Estimates, from a fitted model

Columns: ML-estimated band gap [eV]; ML-estimated bulk modulus [GPa]
orthorhombic Ag$_{2}$Cd$_{0.9}$Zn$_{0.1}$GeS$_{4}$ (Pna2$_{1}$, orthorhombic): 2.3 57
CoNi0.95Cu0.05O2 (Fm-3m): 2.8 194
Mn$_{2.5}$Co$_{0.5}$TeO$_{6}$: 2.6 138
Ce$_{3}$Dy$_{2}$Nb$_{3}$Pb$_{3}$O$_{21}$: 2.7 135
Co$_{0.41}$Sn$_{0.59}$O$_{2}$: 1.7 190
InSI: 2.6 18.8
In$_{0.02}$Ga$_{0.98}$P: 2.3 85
La$_{1.6}$Nd$_{0.4}$ClCN$_{3}$: 3.3 84